Estimates, from a fitted model

For each compound: ML-estimated bulk modulus [GPa]; ML-estimated formation enthalpy [eV atom⁻¹]; ML-estimated polycrystalline Young's modulus [GPa]; ML-estimated shear modulus [GPa]
GdZn3: 71 -0.37 95 37.4
Mg2F: 58 -1.70 77 30.9
Ga19Co11: 137 -0.28 179 70
Zr6Te2Os: 123 -0.72 164 63
VFeS: 137 -0.70 218 87
KWAuI8: 11.7 -0.41 15.0 5.7
Li7Ge6SbO18: 75 -2.11 106 42.6
Bi5Cd6: 37.7 0.00 33.6 12.2
ErAl6: 79 -0.26 110 44.0
NiGeF6: 33.1 -2.53 82 37.5
Eu2KLa3O8: 102 -3.46 130 50.1
NaFe2P2: 63 -0.56 110 44.6
AlB: 137 -0.12 209 84
Ca2CdWO6: 137 -2.63 157 62
CsI7Ni3: 14.1 -0.56 19.5 7.4
SnTc4S2O10: 106 -1.53 122 48.0
FeBiPt2O7: 194 -1.06 177 68
Ta0.19Nb0.81BO4: 262 -2.88 368 146
TiZrInSi: 115 -0.68 176 70
IrGeTe: 138 -0.42 205 85
HfIn4S8: 60 -0.95 69 26.8
KAlGe2O6: 83 -2.41 127 49.9
BaCo2Se3: 39.8 -0.94 50 19.3
hexagonal Tb0.9Nd0.1 (#194): 39.0 -0.08 53 21.1
YW4N12 (Im-3): 141 -0.26 163 64
Cd2W: 112 0.29 132 51
NiB2: 241 -0.15 294 115
FeBi2O4: 55 -1.35 67 25.7
cubic KOs1.8Re0.2O6 (#227): 146 -1.34 168 65
NbAlReRh: 256 -0.62 334 134
Hg0.92Co0.08O2 (Pbca): 52 -0.24 39.9 15.0
Al2Rh: 149 -0.82 206 80